Approximate values: calculated results with some random noise added.

With approximate r2SCAN+rVV10 with HSE06 band edges, the valence band offset E$_{v}$(PtSSe) − E$_{v}$(GeS) for monolayer GeS stacked on monolayer PtSSe (remark: this method failed a lab check: barrier for holes) is about -0.3 eV.
For the valence band offset E$_{v}$(MoTe$_{2}$) − E$_{v}$(WTeSe) for monolayer WTeSe stacked on monolayer MoTe$_{2}$ (remark: this method failed a lab check: barrier for holes), the approximate r2SCAN+rVV10 with HSE06 band edges value is 0.38 eV.
Checked the approximate r2SCAN+rVV10 with HSE06 band edges valence band offset E$_{v}$(SiH) − E$_{v}$(PbI$_{2}$) for monolayer PbI$_{2}$ stacked on monolayer SiH (remark: this method failed a lab check: barrier for holes) and got about 1.0 eV.
Question: For LaOBr on MoSTe (remark: this method failed a lab check: barrier for holes), what is the valence band offset E$_{v}$(MoSTe) − E$_{v}$(LaOBr) in approximate r2SCAN+rVV10 with HSE06 band edges? Answer: 3.64 eV.
Turning to monolayer PbO stacked on monolayer Ca(OH)$_{2}$ (remark: this method failed a lab check: barrier for holes), the approximate r2SCAN+rVV10 with HSE06 band edges valence band offset E$_{v}$(Ca(OH)$_{2}$) − E$_{v}$(PbO) amounts to about -1.08 eV.
If you need the valence band offset E$_{v}$(BiI$_{3}$) − E$_{v}$(CdI$_{2}$) for CdI2 on BiI3 (remark: this method failed a lab check: barrier for holes), approximate r2SCAN+rVV10 with HSE06 band edges gives about -0.39 eV.
We report the approximate r2SCAN+rVV10 with HSE06 band edges valence band offset E$_{v}$(HfS$_{2}$) − E$_{v}$(CF) for monolayer CF stacked on monolayer HfS$_{2}$ (remark: this method failed a lab check: barrier for holes) as 1.75 eV.
When monolayer HfNI stacked on monolayer In2Se3-tet (remark: this method failed a lab check: barrier for holes) is treated with approximate r2SCAN+rVV10 with HSE06 band edges, the valence band offset E$_{v}$(In$_{2}$Se$_{3}$-tet) − E$_{v}$(HfNI) is about -0.3 eV.
What does approximate r2SCAN+rVV10 with HSE06 band edges give for the valence band offset E$_{v}$(YOI) − E$_{v}$(LaOCl) of monolayer LaOCl stacked on monolayer YOI (remark: this method failed a lab check: barrier for holes)? 1.31 eV.
The valence band offset E$_{v}$(InSe) − E$_{v}$(Mo$_{0.75}$W$_{0.25}$Te$_{2}$) for Mo0.75W0.25Te2 on InSe (remark: this method failed a lab check: barrier for holes), according to approximate r2SCAN+rVV10 with HSE06 band edges, is -1.40 eV.
